Estimated by a model fitted to DFT

crystal & functional & remark & work of separation [J/m²] \\
\hline
Hf(0001) on VSi2(0001) (C40 structure) & ML-estimated r2SCAN+rVV10 & this method has passed no lab check, and failed one on pairs that react & 4.41 \\
orthorhombic VB(001)/orthorhombic Y₃Ge₄(001) & ML-estimated r2SCAN+rVV10 & - & 2.77 \\
cubic ZrIr₃(111)/cubic Al(100) & ML-estimated r2SCAN+rVV10 & - & 4.53 \\
cubic Mo₃Ge(100)/monoclinic Ta₂Te₃(20-1) & ML-estimated r2SCAN+rVV10 & - & 1.57 \\
cubic HgF₂(111)/cubic CuCl(111)A & ML-estimated r2SCAN+rVV10 & - & 0.8 \\
orthorhombic ZnSb(010)/hexagonal KSnAs(10-10) & ML-estimated r2SCAN+rVV10 & - & 0.55 \\
cubic Pd(100)/cubic GaP(100) & ML-estimated r2SCAN+rVV10 & this method failed a lab check: work of separation & 3.69 \\
tetragonal TaP(001)/rhombohedral Ni₃S₂(01-12) & ML-estimated r2SCAN+rVV10 & - & 4.4 \\